Rough figures, taken from calculations and perturbed at random.

Note on the C-Zr pair (C_Al–Zr_Al) in α-Al2O3 (R-3c) (remark: C_Al–Zr_Al(0) has rearranged away from the named sites): transition level above valence band (+2/0) with approximate hybrid DFT (HSE06) is about 4.35 eV.
Approximate DFT (r2SCAN) predicts the migration barrier (along [1 0 0]) for Li_i migration in ordered ferroelectric HfZrO4 (+1 charge state) to be 0.99 eV.
In the case of the Ge/Si0.25Ge0.75(001) heterojunction with Li incorporated interstitially at the interface (1.59 × 10¹⁴ atoms per square centimeter) (remark: the alloy is an ordered stand-in), the energy relative to the main interface site (as an interstitial, in the interface) from approximate hybrid DFT (HSE06) is 0.00 eV.
We report the approximate r²SCAN (VASP, relaxed, k points: 4, spin orbit: False) segregation energy from the bulk for As substituting for Ge in plane 5 (site 3, 2 Ge and 2 Si neighbors) at the a-Ti0.50(Si,Ge)0.50/Si0.5Ge0.5 interface, sample 22 as -0.6 eV.
As for substitutional Sb on the As site at the Al0.5Ga0.5As/GaAs(001) interface (0.78 × 10¹⁴ atoms per square centimeter), the shift of the band offsets (Al0.5Ga0.5As less GaAs) with approximate DFT (r2SCAN) comes out at about 0.01 eV.
For the valence offset (film less substrate) for Gd3Ga5O12 (110) (Ia-3d) with a CaO (100) (Fm-3m) overlayer (remark: 4f levels left out), the approximate r²SCAN+rVV10 with HSE06 band edges value is 0.46 eV.
With approximate hybrid DFT (HSE06), the transition level below conduction band (+3/+2) for the N-N pair (N_O–N_O) in θ-Al2O3 is 5.80 eV.
Within the approximate DFT (r2SCAN) approximation, the segregation energy at the deepest site for Ni-doped Au at 550 K takes the value about -0.16 eV.
We report the approximate DFT (r2SCAN) migration barrier (in all three dimensions) for Cu_i migration in bixbyite In2O3 (+2 charge state, unpaired electrons: 1) as 0.31 eV.
The approximate r²SCAN+rVV10 with HSE06 band edges functional places the hole barrier from the lower sheet into the upper for a vertical PtSe2/MoS2 heterostructure of monolayers (remark: this method failed a lab check: barrier for holes) at -0.3 eV.
